Rough figures, taken from calculations and perturbed at random

{"compound": "HfO2", "space_group": "Pca21", "system": "Ti on Hf's site next to Y on Hf's site", "method": "approximate HSE06 hybrid DFT", "transition level above valence band (0/-1) [eV]": 0.82}
{"compound": "3C-SiC", "space_group": "F-43m", "system": "C–N complex (C_Si–N_C)", "method": "approximate HSE06 hybrid DFT", "transition level above valence band (+1/0) [eV]": 1.58}